{"compound": "junction between AlAsP (31.25% P) and InAs, strained to Al0.6875Ga0.3125P (001)", "method": "ML-HSE06 with spin–orbit coupling", "remark": "this method failed a lab check", "barrier height for electrons going from AlAs0.6875P0.3125 to InAs [eV]": -0.50}
{"compound": "amorphous Ca86Nb14 at 2.236 g/cm³", "method": "ML-r²SCAN+rVV10", "remark": "a learned potential made the glass", "formation energy per atom [eV atom⁻¹]": 0.24}
{"compound": "Au3 Ge3 Si2 Ti1", "space_group": "P6_3/mmc, hexagonal", "method": "ML-r²SCAN", "predicted band gap E_g [eV]": 0.00}
{"compound": "Ag2 Al1 S4 Sb1", "space_group": "P1, triclinic", "system": "(113) slab", "method": "ML-r²SCAN", "surface energy [J m⁻²]": 0.33}
{"compound": "film of cubic CoAl(110) on hexagonal MoTe2(0001)", "method": "ML-r²SCAN+rVV10", "remark": "this method failed a lab check", "work of separation [J m⁻²]": 0.96}
{"compound": "Ca5Ge2Si", "space_group": "I4/mcm", "system": "(112) surface", "method": "ML-r²SCAN", "surface energy [J m⁻²]": 0.73}
{"compound": "Co1 Fe2 S3", "space_group": "Pmmn, orthorhombic", "method": "ML-HSE06", "predicted band gap E_g [eV]": 1.70}
{"compound": "C1 Pt5 Rh4", "space_group": "P4/mmm, tetragonal", "method": "ML-r²SCAN", "predicted band gap E_g [eV]": 0.00}
{"compound": "Bi1 F5 Sr1", "space_group": "C2/c, monoclinic", "method": "ML-r²SCAN+U", "G-modulus [GPa]": 27.2}
{"compound": "C1 F2 N2 Sr2", "space_group": "P-3m1, trigonal", "system": "at a temperature of 300 K", "method": "ML-r²SCAN", "lattice thermal conductivity κ_pure of isotopically pure material [W/m-K]": 4.7}
{"compound": "H34C18SN2O12", "space_group": "R3m, rhombohedral", "method": "ML-r²SCAN+rVV10", "electron effective mass m* [mₑ]": 9.1}
{"compound": "Ac3 O44 Sb15 Si2 Zr2", "space_group": "P4mm, tetragonal", "method": "ML-r²SCAN", "valence-band hole effective mass [mₑ]": 3.6}
{"compound": "GeAsSbTe glass (atomic ratio Ge:As:Sb:Te = 31:29:15:25)", "method": "ML-r²SCAN with HSE06's shift", "remark": "a learned potential made the glass; this method failed a lab check", "predicted optical gap E_opt from Tauc extrapolation [eV]": 0.38}
{"compound": "Ga2 O2 Se1", "space_group": "Cc, monoclinic", "method": "ML-r²SCAN+rVV10", "valence-band hole effective mass [mₑ]": 1.53}
{"compound": "Gd1 O8 V2 Yb1", "space_group": "I-4m2, tetragonal", "method": "ML-HSE06 with spin-orbit coupling where it matters, over all directions", "electron effective mass m* [mₑ]": 23.8}
{"compound": "Bi1 Nd1 O3", "space_group": "Pnma, orthorhombic", "method": "ML-HSE06", "remark": "without LO-TO splitting", "ω_max(Γ) [cm-1]": 577}
{"compound": "Cs2GeTe4", "space_group": "Pnma", "method": "ML-r²SCAN", "high-frequency dielectric constant ε_∞": 8.4}
{"compound": "Si22.3B8.8Ba5.5O63.4 glass", "method": "ML-r²SCAN", "remark": "a learned potential made the glass", "dielectric constant κ (static)": 5.67}
{"compound": "Cu5 Ga4 Li5 O6", "space_group": "R3m, rhombohedral", "system": "neutral Ga vacancy defect (Vac(Ga)), Ga-rich conditions", "method": "ML-r²SCAN", "E_form [eV]": 1.27}
{"compound": "Fe3 Ir4 Si1", "space_group": "R-3m, rhombohedral", "method": "ML-r²SCAN", "plasma frequency ω_p [eV]": 3.64}
{"compound": "PdCoO2/O-terminated diamond(100) metal-semiconductor junction", "method": "ML-r²SCAN", "areal energy density of the interface [J m⁻²]": -2.93}
{"compound": "ordered W0.5Mo0.5S2", "space_group": "Pm, monoclinic", "system": "antisite S on the Mo sublattice (S(Mo)), growth conditions giving the lowest defect formation energy", "method": "ML-r²SCAN with HSE06 band edges", "remark": "further charges may be stable", "energy of defect formation with the Fermi level at the gap centre [eV]": 3.45}
{"compound": "NaNbO3/PbZr0.25Sn0.75O3 on KTaO3(001)", "method": "an ML model of a dielectric-dependent hybrid with spin–orbit coupling", "remark": "this method failed a lab check", "barrier height for holes going from NaNbO3 to PbZr0.25Sn0.75O3 [eV]": -0.49}
{"compound": "Y4N2S3", "space_group": "Pnnm", "method": "ML-r²SCAN", "formation energy [eV atom⁻¹]": -2.22}